Estimates, from a fitted model

Columns: ML-estimated enthalpy of formation [eV per atom]; ML-estimated melting point [kelvin]; ML-estimated total thermal conductivity [W/(cm K)]; ML-estimated maximum zone-centre phonon frequency [meV]
Rb₂NaNdCl₆, -2.4 1017 0.0081 33.0
Ta₈.₉Fe₄.₁, -0.09 2096 0.170 34.5
Nb₁₂Co, -0.03 2081 0.264 30.9
LiPtN, -0.22 1371 0.181 88.9
KRb₂LaBr₆, -2.1 938 0.0060 22.5
ScFeP2O6 (space group R-3), -2.7 1401 0.0347 136
Fe0.99Sb0.01S1.33, -0.55 1173 0.0366 48.1
samarium pyrogermanate (Sm₂Ge₂O₇), -2.9 1765 0.0256 107
Rb₃TbSiF₁₀, -3.6 987 0.0106 85.0
Rh3B (space group P63/mmc), -0.22 1659 0.204 64.9
PdWS₄, -0.50 1073 0.125 59.1
Mn4SnO9, -1.9 1645 0.063 92.8
SiNiF₆, -3.0 992 0.0468 92.3
Y₂Al, -0.39 1398 0.061 30.7
Zr₄N₅, -1.8 2714 0.065 82.2
TiGa₁.₅Cu₀.₅, -0.45 1408 0.165 37.3
PrOF, -4.2 2347 0.0490 54.4
Ba₄Sc₆SO₁₆, -3.5 2089 0.0266 108
Na2HN (space group R-3m), -0.28 683 0.0491 284
K₂PbBr₄, -1.5 754 0.0052 17.3
AlCoO₃, -2.4 1918 0.114 92.2
Sn4Ge, 0.01 545 0.180 26.2
Sc2Ni, -0.38 1286 0.0341 31.4
Ba₀.₆₅Sr₀.₃₅F₂, -4.2 1578 0.0315 39.2
ruthenium tetrabromide (RuBr₄), -0.39 460 0.0135 38.0
Tl3GaS3, -0.54 785 0.0055 43.8
In₇Au₃, -0.22 704 0.63 16.9
Al₃Fe₂N₅, -1.0 1997 0.210 94.1
SrHfP₂, -1.4 2321 0.057 40.3
Cs5Er2Br9Cl2, -2.2 1032 0.0051 25.6
NaAlH2SiO5 (space group Imma), -2.5 1098 0.0285 330
CaNa₄SeO₆ (space group C2/c, no. 15), -2.0 1254 0.0188 95.5